Values estimated by a neural network.

orthorhombic As1 At1 Br9 Cs5 Rb2 (P222_1, orthorhombic)
functional: ML-HSE06
predicted E_gap: 3.7 eV

Rb2Ba2OTe2 (I4/mmm)
functional: ML-GW (G0W0 from HSE06)
predicted E_gap: 3.8 eV

EuSnSbO6 (P312)
functional: ML-HSE06
predicted E_gap: 3.3 eV

tetragonal Mn1 O10 Si4 Zn1 (P4/ncc, tetragonal)
functional: ML-HSE06
predicted E_gap: 4.4 eV

tetragonal Cr1 Ge1 O6 Pd2 Te5 (P4/mmm, tetragonal)
functional: ML-HSE06
predicted E_gap: 0.0 eV

hexagonal Cl1 H1 Se1 Sn1 (P6_3mc, hexagonal)
functional: ML-HSE06
predicted E_gap: 2.4 eV

monoclinic Ag1 Ba2 Be2 Ga5 N8 (P2/m, monoclinic)
functional: ML-HSE06
predicted E_gap: 2.2 eV

orthorhombic BaAu3GaS4 (barium gold gallium sulfide) (Pna2_1, orthorhombic)
functional: ML-HSE06
predicted E_gap: 2.7 eV

orthorhombic UW3O11 (uranium tungsten oxide) (Pmma, orthorhombic)
functional: ML-HSE06
predicted E_gap: 0.0 eV

tetragonal Br2 Hg9 Se8 (P4_2/nmc, tetragonal)
functional: ML-HSE06
predicted E_gap: 0.9 eV

C6H6Cl4O (P21/c)
functional: ML-HSE06
predicted E_gap: 4.9 eV

cubic TbMgCo4H7 (terbium magnesium cobalt hydride) (F-43m, cubic)
functional: ML-HSE06
remark: 4f levels left out
predicted E_gap: 0.8 eV

K6Li3Al3Sb2As4 (Pm)
functional: ML-HSE06
predicted E_gap: 1.6 eV

In7GaSe20 (Cm)
functional: ML-HSE06
predicted E_gap: 1.7 eV

triclinic C10H14ClMnN5O5 (P-1, triclinic)
functional: ML-HSE06
predicted E_gap: 3.2 eV

Ba2Ag6Cu5Co3O24 (P2)
functional: ML-HSE06
predicted E_gap: 0.0 eV

tetragonal CaLaCuO4 (calcium lanthanum copper oxide) (I4mm, tetragonal)
functional: ML-HSE06
predicted E_gap: 1.8 eV

trigonal Bi1 La1 Pd9 Pt5 Sn3 (P3m1, trigonal)
functional: ML-HSE06
predicted E_gap: 0.0 eV

rhombohedral Al7 Cl1 Co3 O13 (R3c, rhombohedral)
functional: ML-HSE06
predicted E_gap: 4.4 eV

monoclinic Ba2CaPuO6 (barium calcium plutonium oxide) (C2/m, monoclinic)
functional: ML-HSE06
predicted E_gap: 2.7 eV

cubic Na3Ga3As4 (sodium gallium arsenide) (I-43d, cubic)
functional: ML-HSE06
predicted E_gap: 1.1 eV

Ti3Cu3Sb10Au2 (Pbcm)
functional: ML-HSE06
predicted E_gap: 0.0 eV

monoclinic I7 In7 La2 Mo1 O41 (C2/c, monoclinic)
functional: ML-HSE06
predicted E_gap: 3.4 eV

tetragonal Ge1 Hg1 Mg1 S4 (I-4, tetragonal)
functional: ML-HSE06+D3
predicted E_gap: 3.0 eV